Surrogate-model predictions

According to ML-estimated r2SCAN+rVV10, Nb4O5(201) deposited on Ni(111) has a work of separation of 2.64 J/m².